formula	symmetry	case	functional	remark	result
LaGe$_5$(011) surface	Immm, #71	-	ML-r2SCAN meta-GGA	-	work function φ 4.35 eV
P2/c ScNbO$_4$ (110) covered by P4$_2$/mnm GeO$_2$ (101), lattice match 2	-	-	ML-r²SCAN+rVV10	this method failed a lab check	interface separation energy 1.50 J m-2
Ti4NiLa11	P4mm	neutral Ti vacancy, Ti-rich	ML-r2SCAN meta-GGA	-	defect formation energy 0.84 eV
Sc$_5$CuSn$_3$AsP	P1, #1	Sn and Sc on each other's sites, charge: 0	ML-r2SCAN meta-GGA	-	formation energy of a close antisite pair 2.81 eV
KLi2ZnO2	I4mm	-	ML-HSE06 hybrid DFT	-	predicted band gap 0.15 eV
TaO2Au	Cmmm	(112) surface	ML-r2SCAN meta-GGA	-	work function φ 4.81 eV
HfNb$_2$Mn$_3$	P4/mmm, #123	-	ML-r2SCAN meta-GGA	-	elastic shear modulus 88 GPa
amorphous Hf81La19 oxynitride with 42% N	-	-	ML-r²SCAN+rVV10	a learned potential made the glass	E-modulus 138 GPa